Estimates from a network trained on simulations for real and hypothetical materials (not calculations).

Pb2KF5 (P2_1/c, #14) / ML-r²SCAN+rVV10 / elastic constant (C11): 58 GPa